Estimates, from a fitted model

# ML-estimated compression modulus [GPa]; ML-estimated linear thermal expansivity [×10⁻⁶ K⁻¹]; ML-estimated volume per atom [Å³]; ML-estimated formation enthalpy [eV/atom]; ML-estimated Debye temperature [K]
LaNaSb₂, 42, 19.5, 29.9, -0.9, 220
Y₁₀Ge₁₇, 80, 14.4, 21.0, -0.76, 340
LiBrO3 [R3m], 29, 44.7, 13.28, -0.73, 320
Tl1.9Cd0.1Mn2O7, 200, 8.4, 11.15, -1.5, 380
IrH, 260, 9.3, 8.59, 0.15, 320
NaScTi₂O₆, 140, 11.0, 11.21, -3.3, 620
SmSi2Rh2C, 170, 9.2, 15.08, -0.77, 370
ZnGeSb₂, 57, 7.6, 28.1, -0.08, 260